# Values estimated by a neural network for known or invented materials (not simulated directly)

We ran ML-r2SCAN+rVV10 on a bilayer of GeI2 (remark: this method failed a lab check) and found that its work of separation is 0.202 J/m².
We ran ML-r2SCAN+rVV10 on a bilayer of BaSbSe2F (remark: this method failed a lab check) and found that its work of separation is 0.332 J/m².
When a bilayer of NiI2 is calculated with ML-r2SCAN+rVV10 (remark: this method failed a lab check), the work of separation is 0.228 J/m².
When a bilayer of InTiSe3 is calculated with ML-r2SCAN+rVV10 (remark: this method failed a lab check), the work of separation is 0.302 J/m².
When bilayer InAgI4 is calculated with ML-r2SCAN+rVV10 (remark: this method failed a lab check), the work of separation is 0.196 J/m².
When bilayer ZrSe2Br2 is calculated with ML-r2SCAN+rVV10 (remark: this method failed a lab check), the work of separation is 0.226 J/m².
When a bilayer of Nb2PS2 is calculated with ML-r2SCAN+rVV10 (remark: this method failed a lab check), the work of separation is 0.386 J/m².
We ran ML-r2SCAN+rVV10 on a bilayer of TaTe4I (remark: this method failed a lab check) and found that its work of separation is 0.289 J/m².
We ran ML-r2SCAN+rVV10 on bilayer CoSb2O3I2 (remark: this method failed a lab check) and found that its work of separation is 0.248 J/m².
When bilayer ZrTiTe4 is calculated with ML-r2SCAN+rVV10 (remark: this method failed a lab check), the work of separation is 0.343 J/m².
We ran ML-r2SCAN+rVV10 on a bilayer of NbTe2Br2 (remark: this method failed a lab check) and found that its work of separation is 0.239 J/m².
We ran ML-r2SCAN+rVV10 on a bilayer of CoO2N2S2 (remark: this method failed a lab check) and found that its work of separation is 0.241 J/m².